ML estimates (not simulated directly).

ML-r2SCAN+rVV10 with HSE06 band edges run on P63mc PbI2(0001) [4H polytype] on F-43m ZnS(110) finished: valence offset (film less substrate) = 0.11 eV
ML-r2SCAN+rVV10 with HSE06 band edges run on cubic ZnSe (110)/orthorhombic perovskite NaMgF3 (010) heterojunction, lattice match 2 finished: valence offset (film less substrate) = 4.63 eV
ML-r2SCAN+rVV10 with HSE06 band edges run on trigonal Pr2O2S (01-11)/hexagonal MoTe2 (0001) heterojunction, lattice match 2 (remark: 4f levels left out) finished: valence offset (film less substrate) = -0.74 eV
ML-r2SCAN+rVV10 with HSE06 band edges run on P63mc ZnO(10-10) on P63mc CdSe(10-10) finished: valence offset (film less substrate) = -1.04 eV
ML-r2SCAN+rVV10 with HSE06 band edges run on F-43m GaAs(110) on Pnma Sr2Si(100) finished: valence offset (film less substrate) = -0.37 eV
ML-r2SCAN+rVV10 with HSE06 band edges run on cubic NaCl (100)/rhombohedral YOF (0001) heterojunction finished: valence offset (film less substrate) = -0.24 eV
ML-r2SCAN+rVV10 with HSE06 band edges run on Pnma GdAlO3(001) on F-43m AlSb(110) (remark: 4f levels left out) finished: valence offset (film less substrate) = -3.65 eV
ML-r2SCAN+rVV10 with HSE06 band edges run on cubic CaSe (100)/orthorhombic Ba2ZnAs2 (010) heterojunction finished: valence offset (film less substrate) = -1.38 eV
ML-r2SCAN+rVV10 with HSE06 band edges run on cubic CaS (100)/trigonal SiO2 (10-11) heterojunction, lattice match 2 finished: valence offset (film less substrate) = 2.52 eV
ML-r2SCAN+rVV10 with HSE06 band edges run on R-3m MgB9N(0001) on F-43m CdTe(111)B finished: valence offset (film less substrate) = 0.10 eV
ML-r2SCAN+rVV10 with HSE06 band edges run on Pnma LaGaO3(001) on I-42d AgAlTe2(110) finished: valence offset (film less substrate) = -2.92 eV
ML-r2SCAN+rVV10 with HSE06 band edges run on orthorhombic Ag3PSe4 (010)/orthorhombic SnS (100) heterojunction finished: valence offset (film less substrate) = -0.79 eV
ML-r2SCAN+rVV10 with HSE06 band edges run on C2/m SrBi2O4(100) on Fd-3m Ge(110) finished: valence offset (film less substrate) = -2.58 eV
ML-r2SCAN+rVV10 with HSE06 band edges run on tetragonal SnO2 (100)/rhombohedral CuRhO2 (10-14) heterojunction finished: valence offset (film less substrate) = -1.90 eV
ML-r2SCAN+rVV10 with HSE06 band edges run on tetragonal Si3Ge (110) [diamond structure (100)]/tetragonal Ga2AsP (100) [zincblende (110)] heterojunction finished: valence offset (film less substrate) = 0.19 eV
ML-r2SCAN+rVV10 with HSE06 band edges run on cubic Mg2Sn (111)/pyroxene-type BiGaO3 (001) heterojunction finished: valence offset (film less substrate) = 3.02 eV
ML-r2SCAN+rVV10 with HSE06 band edges run on Pnnm FeAs2(001) on Fd-3m Ge(100) finished: valence offset (film less substrate) = -0.75 eV
ML-r2SCAN+rVV10 with HSE06 band edges run on cubic ScNiBi (110)/cubic KCl (100) heterojunction finished: valence offset (film less substrate) = 5.58 eV
ML-r2SCAN+rVV10 with HSE06 band edges run on rock-salt NaI (100)/rhombohedral LaCuO2 (11-20) heterojunction, lattice match 2 finished: valence offset (film less substrate) = -0.29 eV
ML-r2SCAN+rVV10 with HSE06 band edges run on hexagonal TlInS2 (10-12)/tetragonal Hg2GeSe4 (001) heterojunction finished: valence offset (film less substrate) = 0.26 eV
ML-r2SCAN+rVV10 with HSE06 band edges run on Fm-3m K2O(111) on C2/m Al2O3(100) finished: valence offset (film less substrate) = 4.44 eV
ML-r2SCAN+rVV10 with HSE06 band edges run on orthorhombic PbZrO3 (100)/orthorhombic Ag5SbS4 (010) heterojunction, lattice match 2 finished: valence offset (film less substrate) = -0.34 eV
ML-r2SCAN+rVV10 with HSE06 band edges run on hexagonal AlN (10-10)/monoclinic Zn3Mo2O9 (10-2) heterojunction, lattice match 2 finished: valence offset (film less substrate) = 0.80 eV
ML-r2SCAN+rVV10 with HSE06 band edges run on rhombohedral SnSb2Te4 (0001)/hexagonal Li3As (0001) heterojunction finished: valence offset (film less substrate) = -0.24 eV